Q: What does ML-HSE06 + SOC give for In0.4375Al0.5625As0.25P0.75/GaAs on GaAs(110) (remark: this method failed a lab check)?
A: The hole barrier from the first layer into the second is -0.60 eV.

Task: estimate the ML-r2SCAN+rVV10 result for an Ac3RbAs2Te2(20-1) slab [P1, no. 1].
Answer: ionization potential 3.92 eV